Surrogate-model predictions

crystal & functional & remark & work of separation [J m-2] \\
\hline
TeO2 (101)/Ba3As2O8 (0001) stack & estimated r2SCAN+rVV10 & - & 0.6 \\
MgWO4 (010)/trigonal GeO2 (10-10) stack & estimated r2SCAN+rVV10 & - & 1.5 \\
Pd2Ge (10-10)/hexagonal CdSe (10-10) stack & estimated r2SCAN+rVV10 & this method failed a lab check: work of separation & 1.2 \\
Pt (110)/ZrTe (11-20) stack & estimated r2SCAN+rVV10 & - & 3.9 \\
Ni3N (11-21)/Cu3Au (110) stack & estimated r2SCAN+rVV10 & - & 3.2 \\
Cr2AlC (0001)/BaCl2 (100) stack & estimated r2SCAN+rVV10 & this method failed a lab check: work of separation & 0.7 \\
cubic ZrO2 (111)/KMgH3 (100) stack & estimated r2SCAN+rVV10 & - & 0.2 \\
Ti5Te4 (110)/ZrCoBi (110) stack & estimated r2SCAN+rVV10 & this method failed a lab check: work of separation & 1.3 \\
Cr2AlC (0001)/Rb2S3 (110) stack & estimated r2SCAN+rVV10 & this method failed a lab check: work of separation & 1.8 \\
AgCu2PS4 (010)/AlGaN2 (010) [wurtzite (10-10)] stack & estimated r2SCAN+rVV10 & - & 0.7 \\
ThRh3 (100)/CuGaTe2 (110) stack & estimated r2SCAN+rVV10 & this method failed a lab check: work of separation & 2.8 \\
ThN (111)/SrAg5 (0001) stack & estimated r2SCAN+rVV10 & - & 2.5 \\
LiTa3O8 (010)/ZnO (10-10) stack & estimated r2SCAN+rVV10 & - & 1.7 \\
TiSi2 (021) (Cmcm)/Hf3Te2 (001) stack & estimated r2SCAN+rVV10 & - & 0.5 \\
TaGe2 (0001)/Cr2AlC (0001) stack & estimated r2SCAN+rVV10 & - & 5.2 \\
CuZn(110) on MgSiN2(100) (β-NaFeO2 structure) & estimated r2SCAN+rVV10 & this method failed its lab check & 1.6 \\
HfSiS (001)/BaO (100) stack & estimated r2SCAN+rVV10 & this method failed a lab check: work of separation & 0.4 \\
ScPt (110)/CaF2 (110) stack & estimated r2SCAN+rVV10 & this method failed a lab check: work of separation & 1 \\
Im-3m Fe(110) on Pm-3m TiRe(111) & estimated r2SCAN+rVV10 & - & 4.4 \\
TaSi2 (0001)/SrHg (110) stack & estimated r2SCAN+rVV10 & - & 2 \\
In(101) on ZrSi(111) (FeB structure) & estimated r2SCAN+rVV10 & this method has passed no lab check, and failed one on pairs that react & 1.6 \\
FeNi3 (111)/Li (110) stack & estimated r2SCAN+rVV10 & - & 2.3 \\
W2C (101)/MgSiAs2 (100) stack & estimated r2SCAN+rVV10 & this method failed a lab check: work of separation & 3.2 \\
P4/mmm TiAlN2(001) [rock salt (100)] on Pnma YF3(010) & estimated r2SCAN+rVV10 & this method failed a lab check: work of separation & 1 \\
YNi2 (100)/SrNbO3 (010) stack & estimated r2SCAN+rVV10 & - & 2.3 \\
Sc3InN (100)/TaB (111) stack & estimated r2SCAN+rVV10 & - & 3.4 \\
P63/mmc TlInS2(0001) on C2/c BiO2(111) & estimated r2SCAN+rVV10 & - & 0.5 \\
Nd2O2Se (0001)/K3Sb (10-10) stack & estimated r2SCAN+rVV10 & - & 0.3 \\
PbSe (100)/ThSe2 (100) stack & estimated r2SCAN+rVV10 & - & 0.3 \\
TaO2 (100)/Y2C (0001) stack & estimated r2SCAN+rVV10 & - & 2.4 \\
YGe (111)/Cu2ZnSiS4 (010) stack & estimated r2SCAN+rVV10 & this method failed a lab check: work of separation & 0.9 \\
FeSn (0001)/Au (111) stack & estimated r2SCAN+rVV10 & - & 2.5 \\